Machine-learning estimates, not calculations

[estimated r²SCAN+rVV10] tetragonal NbRu(111) on top of orthorhombic Nb₅B₆(010): work of separation = 5.14 J/m²
[estimated r²SCAN+rVV10] cubic K₃OI(110) on top of hexagonal CdSe(112̄0): work of separation = 0.27 J/m²
[estimated r²SCAN+rVV10] orthorhombic CuTe(001) on top of cubic LaMg(110): work of separation = 1.74 J/m²
[estimated r²SCAN+rVV10] R-3m NaYS2(0001) on Pnma SrY2O4(100): work of separation = 0.83 J/m²
[estimated r²SCAN+rVV10] tetragonal MnAl(001) on top of hexagonal Ti₃SiC₂(0001): work of separation = 4.45 J/m²
[estimated r²SCAN+rVV10] Fd-3m Si(100) on P21/c LaTaO4(100): work of separation = 1.02 J/m²
[estimated r²SCAN+rVV10] rhombohedral Bi(011̄2) on top of cubic NaH(100) (remark: this method failed a lab check: work of separation): work of separation = 0.3 J/m²
[estimated r²SCAN+rVV10] cubic TiRe(100) on top of tetragonal La₂BiO₂(103): work of separation = 2.25 J/m²
[estimated r²SCAN+rVV10] tetragonal Ga₂AsP(100) [zincblende (110)] on top of cubic Na₃OCl(110): work of separation = 0.76 J/m²
[estimated r²SCAN+rVV10] Fm-3m Rh(100) on P4/nmm WO3(001) (remark: this method failed a lab check: work of separation): work of separation = 1.09 J/m²
[estimated r²SCAN+rVV10] cubic Ni₃Ge(100) on top of cubic Cu₃Au(100): work of separation = 4.3 J/m²
[estimated r²SCAN+rVV10] R-3m MoB2(10-14) on P21/c Pd7Se2(001): work of separation = 2.8 J/m²
[estimated r²SCAN+rVV10] tetragonal SrGa₄(101) on top of rhombohedral RbHoS₂(112̄0) (remark: this method failed a lab check: work of separation): work of separation = 1.02 J/m²
[estimated r²SCAN+rVV10] hexagonal Dy(101̄0) on top of cubic LaMg₃(100): work of separation = 1.91 J/m²
[estimated r²SCAN+rVV10] cubic VIr₃(110) on top of rhombohedral YOF(0001) (remark: this method failed a lab check: work of separation): work of separation = 0.7 J/m²
[estimated r²SCAN+rVV10] B-terminated Mo₂B(001) (CuAl2 type)–Ir(111) interface (remark: this method has passed no lab check, and failed one on pairs that react): work of separation = 4.8 J/m²
[estimated r²SCAN+rVV10] P41212 Ti5Si4(001) on P63/mmc TlInS2(0001) (remark: this method failed a lab check: work of separation): work of separation = 1.06 J/m²
[estimated r²SCAN+rVV10] tetragonal BAsO₄(100) on top of tetragonal K₂PtCl₄(001): work of separation = 0.27 J/m²
[estimated r²SCAN+rVV10] cubic ZrN(100) on top of hexagonal YbSi₂(112̄1): work of separation = 1.69 J/m²
[estimated r²SCAN+rVV10] orthorhombic Si₂CN₄(100) on top of orthorhombic K₂PtS₂(001): work of separation = 0.38 J/m²
[estimated r²SCAN+rVV10] Immm LiC(011) on I4/mmm Ba2HfS4(001): work of separation = 0.48 J/m²
[estimated r²SCAN+rVV10] cubic NdSb(100) on top of tetragonal MgSb₂O₆(001) (remark: this method failed a lab check: work of separation): work of separation = 2.92 J/m²
[estimated r²SCAN+rVV10] monoclinic Pd₅B₂(201) on top of rhombohedral Bi₃Se₄(0001): work of separation = 1.49 J/m²
[estimated r²SCAN+rVV10] orthorhombic Mo₂C(010) on top of tetragonal Sn(100): work of separation = 2.69 J/m²